Formula & Symmetry & Theory & Hole density of states mass [m_e] \\
\hline
InLaP2S6 & P2_1/c, No. 14 & ML-r²SCAN+rVV10 & 3.18 \\